Estimated by a model fitted to DFT

Task: estimate the surrogate r2SCAN+rVV10 result for the TiGa₃(112)/tetragonal ZrO₂(001) interface (remark: this method failed a lab check: work of separation).
Answer: ideal work of separation (W_sep) 1.5 J/m^2

Q: What does surrogate r2SCAN+rVV10 give for the PdTe(101̄0)/LaCuOSe(102) interface (remark: this method failed a lab check: work of separation)?
A: The ideal work of separation (W_sep) is 0.6 J/m^2.

Q: What does surrogate r2SCAN+rVV10 give for C2/m NbSb2(20-1) on F-43m NiMnSb(100)?
A: The ideal work of separation (W_sep) is 2.2 J/m^2.

Q: What does surrogate r2SCAN+rVV10 give for the HgF₂(111)/BiOBr(001) interface?
A: The ideal work of separation (W_sep) is 0.3 J/m^2.

Task: estimate the surrogate r2SCAN+rVV10 result for the NiMnSb(111)/rhombohedral MoS₂(0001) interface (remark: this method failed a lab check: work of separation).
Answer: ideal work of separation (W_sep) 1.1 J/m^2

Task: estimate the surrogate r2SCAN+rVV10 result for the Ir(110)/CuAu₃(111) interface.
Answer: ideal work of separation (W_sep) 3.5 J/m^2

Task: estimate the surrogate r2SCAN+rVV10 result for the Au(100)/KDyS₂(101̄4) interface (remark: this method failed a lab check: work of separation).
Answer: ideal work of separation (W_sep) 1 J/m^2

Task: estimate the surrogate r2SCAN+rVV10 result for RuAl(110) on zinc blende-type BN(110) (remark: this method failed its lab check).
Answer: separation work 2.4 J/m^2

Q: What does surrogate r2SCAN+rVV10 give for the KI(100)/RbHgF₃(100) interface?
A: The ideal work of separation (W_sep) is 0.7 J/m^2.

Q: What does surrogate r2SCAN+rVV10 give for P42/mnm V8N(100) on P63/mcm Zr5Al3C(10-10)?
A: The ideal work of separation (W_sep) is 4.2 J/m^2.

Q: What does surrogate r2SCAN+rVV10 give for the Ti(101̄1)/Pd₇Se₄(100) interface?
A: The ideal work of separation (W_sep) is 4.2 J/m^2.

Task: estimate the surrogate r2SCAN+rVV10 result for La(111) on SiO2(0001) (quartz structure) (remark: this method failed a lab check: a work of adhesion's change between two substrates).
Answer: separation work 0.4 J/m^2